# ML estimates for real and hypothetical materials (not first-principles results)

compound; method; remark; n-SBH [eV]
monolayer MoSi2N4 on TiN(100); ML-r2SCAN+rVV10 with HSE06 band edges; this method failed a lab check; -0.09
monolayer PdS2 in contact with TiN (100); ML-r2SCAN+rVV10 with HSE06 band edges; this method failed a lab check; 0.55